Estimates, from a fitted model

# ML-estimated band gap [electronvolts]; ML-estimated atomic volume [Å^3]; ML-estimated formation enthalpy [eV per atom]; ML-estimated Debye temperature [K]
SnS0.9O0.1: 1.16 24.3 -0.57 220
LiNd3Ge0.92Si0.08O7: 5.09 13.57 -3.20 410
Sr6Ge6Ag12O24: 2.13 14.58 -1.64 250
Al0.12In0.5B0.38P: 1.67 19.01 -0.23 400
Rb2Sr6Zn3Ge2S6: 1.60 27.4 -1.46 260
cubic CsRbBr2 [Fm-3m, no. 225]: 6.85 42.3 -2.06 130
Y(CuO)3: 2.30 12.85 -1.77 320
OH4HgBr3: 3.37 18.80 -0.67 130
NaGaO0.78Se1.22: 3.06 20.9 -1.45 250
Cs2AgBiBr0.57I5.43: 1.92 42.6 -0.99 120
Cd0.91Zn0.09Te0.96Se0.04: 1.53 32.7 -0.52 170
SrSiHgS4: 3.23 23.9 -1.16 230
Pb0.55Eu0.45S: 1.13 26.6 -1.44 210
Tl11Hg2Pd6I27: 1.39 36.8 -0.47 100
HTa3(BiO3)4: 3.26 13.39 -2.09 290
BaNdErS4: 2.72 25.8 -2.41 270